Output of a DFT surrogate for known or invented materials (not simulated directly):

When amorphous Si19Ge10Te67Se4 is calculated with ML-r2SCAN+D3 (remark: a learned potential made the glass), the predicted bandgap energy with band tails omitted is 1.1 eV.
We ran ML-r2SCAN+rVV10 with HSE06 band edges on a tetragonal NbAs(101) contact to 4H SiC(10-10) (remark: this method failed a lab check) and found that its barrier height ΦBn is 1.5 eV.
When Tl in Ti at 700 K is calculated with ML-r2SCAN meta-GGA, the Gibbs free energy of grain boundary segregation is -0.3 eV.
When the olivine-type Ca2GeO4(100)/hexagonal SrAs(10-10) heterojunction is calculated with ML-r2SCAN+rVV10 with HSE06 band edges, the valence band step from SrAs to Ca2GeO4 is -4.1 eV.
When the rhombohedral RbDyO2(10-14)/tetragonal Cu2CdSiTe4(001) heterojunction is calculated with ML-r2SCAN+rVV10 with HSE06 band edges (remark: 4f levels left out), the valence band step from Cu2CdSiTe4 to RbDyO2 is -1.8 eV.
When amorphous La63Ti19Hf18 oxide is calculated with ML-r2SCAN with HSE06's shift (remark: a learned potential made the glass; this method failed a lab check), the predicted optical band gap Eg from the Tauc plot is 4.7 eV.
We ran ML-r2SCAN meta-GGA on the (0 0 1) facet of Ga4GeO8 (C2/m) (from the bulk band edges) and found that its ionization potential is 8.5 eV.
When an AlSc electrode on amorphous HfO2 is calculated with ML-r2SCAN meta-GGA (remark: a learned potential made the glass), the unrelaxed W_sep is 3.2 J m-2.